| Compound | Functional | Remark | ρ [g/cm^3] |
|---|---|---|---|
| AsSb glass (atomic ratio As:Sb = 10:90) | ML-r2SCAN+rVV10 | a learned potential made the glass | 6.02 |